{"formula": "monoclinic Na₄PtIrO₆", "sg": "C2", "xc": "ML-r2SCAN", "splitting between the lowest CB and the next like-spin CB [eV]": 0.99}